Surrogate-model predictions

indium gallium zinc oxide (space group P2/m, No. 10), pair made of a Zn monovacancy and a Sc substitutional on Ga, ordered alloy by ML-estimated HSE => association energy (isolated defects minus complex) for Sc_Ga⁰ + V_Zn⁻² -> (Sc_Ga-V_Zn)⁻² 0.11 eV
diamond cubic Si (space group Fd-3m), Mg on Si's site next to interstitial Fe by estimated HSE => association energy (isolated defects minus complex) for Mg_Si⁻² + Feᵢ⁺¹ -> (Mg_Si-Feᵢ)⁻¹ 1.33 eV
gallium mononitride, pair made of interstitial Na and a Mg substitutional on Ga by ML-HSE => association energy (isolated defects minus complex) for Fermi level at the conduction band minimum 0.61 eV
A-lanthanum(III) oxide, pair made of a C substitutional on O and a C substitutional on La by ML-estimated HSE => association energy (isolated defects minus complex) for C_La⁺¹ + C_O⁺² -> (C_La-C_O)⁺³ 3.33 eV
β-Ga2O3 (space group C2/m), F on O's site next to interstitial Mn by ML-HSE => association energy (isolated defects minus complex) for F_O⁺¹ + Mnᵢ⁰ -> (F_O-Mnᵢ)⁺¹ 0.08 eV
polar orthorhombic hafnium dioxide (space group Pca2₁, No. 29), pair made of interstitial F and a Li substitutional on Hf by estimated HSE (remark: shallow levels aren't counted) => (-1/-2) CTL above the VBM 1.5 eV
bixbyite indium sesquioxide (space group Ia-3, No. 206), pair made of an O interstitial and interstitial Ni by ML-estimated HSE => association energy (isolated defects minus complex) for neutral pair from neutral constituents 1.63 eV
monoclinic zirconium oxide, pair made of interstitial Cu and a Zn substitutional on Zr by surrogate HSE (remark: shallow levels aren't counted) => (-1/-3) CTL above the VBM 5.02 eV
orthorhombic yttrium(III) fluoride (space group Pnma, No. 62), Crᵢ diffusion, +3 charge state by estimated r²SCAN => migration barrier 1.86 eV
gallium monophosphide, pair made of interstitial F and a Ba substitutional on Ga by estimated HSE (remark: shallow levels aren't counted) => (0/-1) CTL above the VBM 0.65 eV
rutile germanium oxide, pair made of a La substitutional on Ge and a Ga substitutional on Ge by estimated HSE => association energy (isolated defects minus complex) for Ga_Ge⁰ + La_Ge⁺¹ -> (Ga_Ge-La_Ge)⁺¹ 1.02 eV
4H-carborundum, pair made of a Pt substitutional on Si and an I substitutional on Si by ML-estimated HSE => association energy (isolated defects minus complex) for I_Si⁺³ + Pt_Si⁰ -> (I_Si-Pt_Si)⁺³ 0.19 eV
zircon-type hafnium(IV) silicate (space group I4₁/amd, No. 141), Auᵢ diffusion, +3 charge state by ML-predicted HSE => migration barrier 1.02 eV
germanium, Pᵢ diffusion, +1 charge state by ML-predicted r²SCAN => migration barrier 0.41 eV
ordered ferroelectric hafnium zirconate (space group Pc, No. 7), Crᵢ diffusion, +3 charge state by estimated r²SCAN => migration barrier 2.63 eV
cubic Sc2O3 (space group Ia-3), Fe on Sc's site next to Sr on Sc's site by estimated HSE => association energy (isolated defects minus complex) for Fe_Sc⁺¹ + Sr_Sc⁰ -> (Fe_Sc-Sr_Sc)⁺¹ 0.71 eV
α-calcium difluoride, pair made of a Mg substitutional on Ca and a Mg substitutional on Ca by ML-estimated HSE => association energy (isolated defects minus complex) for Mg_Ca⁻¹ + Mg_Ca⁻¹ -> (Mg_Ca-Mg_Ca)⁻² 0.09 eV
magnesium monoxide, pair made of interstitial H and a C substitutional on Mg by estimated HSE => association energy (isolated defects minus complex) for C_Mg⁺² + Hᵢ⁺¹ -> (C_Mg-Hᵢ)⁺³ 0.78 eV
α-quartz silicon(IV) oxide (space group P3₂21, No. 154), Yᵢ diffusion, +3 charge state by estimated r²SCAN => migration barrier 0.56 eV
2H-molybdenum(IV) sulfide, pair made of a Zn substitutional on Mo and a Sc substitutional on Mo by ML-HSE => association energy (isolated defects minus complex) for Sc_Mo⁻¹ + Zn_Mo⁰ -> (Sc_Mo-Zn_Mo)⁻¹ 0.6 eV
rhombohedral perovskite lanthanum aluminum oxide, pair made of a Ta substitutional on La and a Hf substitutional on Al by ML-HSE => association energy (isolated defects minus complex) for Hf_Al⁺¹ + Ta_La⁺¹ -> (Hf_Al-Ta_La)⁺² 0.17 eV
zinc monoselenide, pair made of a Zr substitutional on Zn and a N substitutional on Se by estimated HSE (remark: shallow levels aren't counted) => (+1/0) CTL above the VBM 2.26 eV
carbon (space group Fd-3m, No. 227), pair made of interstitial Cu and B at a substitutional site by ML-predicted HSE (remark: shallow levels aren't counted) => (0/-1) CTL above the VBM 4.76 eV
C-type yttrium(III) oxide, pair made of interstitial Cl and an In substitutional on Y by estimated HSE => association energy (isolated defects minus complex) for In_Y⁰ + Clᵢ⁺² -> (In_Y-Clᵢ)⁺² 0.5 eV
gallium monoarsenide, vacancy-mediated P diffusion on the As sublattice, -2 charge state by ML-HSE => migration barrier 2.58 eV
alpha-SnO (space group P4/nmm), Be on Sn's site next to Ge on Sn's site by estimated HSE (remark: shallow levels aren't counted) => (0/-1) CTL above the VBM 0.56 eV
beta-Si3N4 (space group P63/m), Ga on Si's site next to Nb on Si's site by surrogate HSE => association energy (isolated defects minus complex) for Fermi level at the conduction band minimum -0.69 eV
α-aluminium oxide, pair made of interstitial Li and interstitial Cl by ML-estimated HSE => association energy (isolated defects minus complex) for Fermi level at the valence band maximum -0.36 eV
rutile TiO2 (space group P42/mnm), S on O's site next to interstitial Na by ML-estimated HSE (remark: shallow levels aren't counted) => (+3/+1) CTL above the VBM 1.5 eV
zinc-blende boron monoarsenide (space group F-43m, No. 216), Seᵢ diffusion, +1 charge state by surrogate r²SCAN => migration barrier 1.73 eV
TiC (space group Fm-3m), Ni migration by the vacancy mechanism, rock-salt, on Ti's site, paired with a vacancy of Ti by estimated r²SCAN => migration barrier 4.59 eV
ZnTe (space group F-43m), C migration by the interstitial mechanism, zinc-blende, charge +2 by ML-estimated r²SCAN => migration barrier 0.7 eV